Estimated by a model fitted to DFT

Task: estimate the surrogate r²SCAN+rVV10 result for C2/m Pt3Si(110) on Fm-3m RbF(100) (remark: this method failed a lab check: work of separation).
Answer: work of separation 0.5 J/m^2

Task: estimate the surrogate r²SCAN+rVV10 result for a film of face-centered cubic Rh (110) on tetragonal TeO2 (110) (remark: this method failed a lab check: work of separation).
Answer: work of separation 2 J/m^2

Task: estimate the surrogate r²SCAN+rVV10 result for a film of CsCl-type ErMg (111) on orthorhombic Sr2Ge (100) (remark: this method failed a lab check: work of separation).
Answer: work of separation 1.4 J/m^2

Q: What does surrogate r²SCAN+rVV10 give for P6/mmm LaZn5(11-21) on R-3c GaBO3(10-11) (remark: this method failed a lab check: work of separation)?
A: The work of separation is 1.6 J/m^2.

Task: estimate the surrogate r²SCAN+rVV10 result for a film of orthorhombic CaAg (010) on cubic TiC (100).
Answer: work of separation 1.6 J/m^2

Q: What does surrogate r²SCAN+rVV10 give for P-6m2 TaN(11-20) on Fddd TiGe2(001)?
A: The work of separation is 3.3 J/m^2.

Task: estimate the surrogate r²SCAN+rVV10 result for a film of cubic Fe (100) on tetragonal ThOS (001) (remark: this method failed a lab check: work of separation).
Answer: work of separation 2.5 J/m^2

Q: What does surrogate r²SCAN+rVV10 give for a film of cubic CoSi2 (111) on TiAl3-type NbGa3 (101)?
A: The work of separation is 2.9 J/m^2.